Learned estimates of DFT results for materials that may not exist (not first-principles results):

B3C3Sr(321) surface (Pm-3n); ML-r²SCAN; surface formation energy 0.74 J/m^2
film of CsCl-type TmTl (110) on rhombohedral KErTe2 (10-14); ML-r2SCAN+rVV10 (remark: this method failed a lab check); separation work 0.77 J/m^2
ScSnS3 (C2/m); ML-HSE06 with spin-orbit coupling where it matters, averaged at 300 K, over all directions; average hole effective mass (HSE06) 0.56 m_e
AcCa2O5Sm(110) surface (Cc); ML-r²SCAN; surface formation energy 1.06 J/m^2
VSn2 on ZnTe(110); ML-r2SCAN with HSE06 band edges (remark: this method failed a lab check); electron Schottky barrier 1.30 eV
film of Hf (0001) on SrF2 (110); ML-r2SCAN+rVV10 (remark: this method failed a lab check); ideal work of separation (W_sep) 0.80 J/m^2
HfMn2Te6(40-1) surface (C2/m); ML-r2SCAN+rVV10; surface formation energy 0.26 J/m^2
Ni3SiTl(101) surface (P4/nmm); ML-RPBE; RPBE adsorption energy of H -0.41 eV
P42/nmc HfO2(101) on C2/m AlNbO4(001); ML-r2SCAN+rVV10 with HSE06 band edges; ΔE_v (film relative to the substrate) 0.14 eV
Ba27.1Al20.4O42N10.5 glass; ML-r2SCAN+rVV10 (remark: a learned potential made the glass); formation energy relative to the pure elements -2.69 eV per atom
Cr10Lu2O45Sr15Zr3 (C2); ML-r2SCAN+U (remark: without LO-TO splitting); highest phonon wavenumber at q = 0 (without LO–TO splitting) 835 cm-1
CrFe2Pd8(10-1) surface (C2/m); ML-r²SCAN; surface formation energy 1.79 J/m^2
InS (Pnnm), zinc incorporated on the indium sublattice (Zn_{In}); an ML model of the study of a defect (r2SCAN, against HSE06's band edges, with one trapped carrier's self-interaction removed) (remark: further charges may be stable); ΔE_f of the defect at midgap under optimal growth conditions for its formation 1.11 eV
Ag3Ga8Ti3(123) surface (Immm); ML-RPBE; CO adsorption energy using the revised PBE functional of Hammer, Hansen and Nørskov -1.10 eV
Au8Cu4Pr (I4/mmm), neutral gold monovacancy (V_{Au}), Au-rich; ML-r²SCAN; defect formation enthalpy ΔH_f 0.71 eV
amorphous Ga64Sc36 oxide; an ML model of a learned potential; ρ_mass 4.17 g/cc